Hf2Cu on c-BN(110) by ML-DFT-r2SCAN => energy per unit interface area 2.33 J m-2
tetragonal Fr$_{2}$ZnSn$_{2}$Pb$_{2}$S$_{6}$ in P4/nmm, (001) surface, from the bulk band edges by ML-r2SCAN+rVV10 => IP 2.77 eV
(BaO)$_{0.582}$(Ta$_{2}$O$_{5}$)$_{0.277}$(B$_{2}$O$_{3}$)$_{0.142}$ glass by ML-r2SCAN+rVV10 (remark: a learned potential made the glass) => mass per unit volume 6.01 g/cc
La$_{26}$As$_{16}$Sb$_{58}$ glass (at.%) by ML-r2SCAN+rVV10 (remark: a learned potential made the glass) => elastic modulus 41.9 GPa
tetragonal Ba$_{2}$MnSe$_{3}$ in I4/m, at T = 300 K by ML-r2SCAN+rVV10 => isotope-pure lattice thermal conductivity (LTC) 1.60 W/mK
monoclinic Sr$_{3}$GaO$_{2}$ in P2$_{1}$/m, neutral vacant oxygen site (Va$_\text{O}$), O-rich limit by ML-DFT-r2SCAN => E$_{f}$ 6.19 eV
(Al$_{2}$O$_{3}$)$_{0.521}$(B$_{2}$O$_{3}$)$_{0.16}$(CaO)$_{0.319}$ glass by ML-r2SCAN+rVV10 (remark: a learned potential made the glass) => mass per unit volume 2.82 g/cc
Pt$_{3}$Si/cadmium telluride (110) by ML-r2SCAN with HSE06 band edges (remark: this method failed a lab check) => φ$_{Bn}$ 0.24 eV
TbSnCo in Cmcm by ML-DFT-r2SCAN => resistivity ρ at 300 K 66 μΩ cm
Ba$_{3}$Sn on a silica substrate by ML-DFT-r2SCAN (remark: a learned potential made the glass) => W$_{sep}$ (unrelaxed) 2.54 J m-2
monoclinic Sr$_{2}$Ca$_{2}$Ir in C2/c by ML-DFT-r2SCAN => estimated VBM–CBM gap 0.00 eV
GaAsSb (Sb fraction 0.3125)/GaAsSb (Sb fraction 0.25) heterostructure, coherently strained to (001)-oriented InAs by ML-HSE06 + SOC (remark: this method failed a lab check) => valence band discontinuity ΔE$_{v}$ (positive if higher in GaAs$_{0.6875}$Sb$_{0.3125}$) 0.02 eV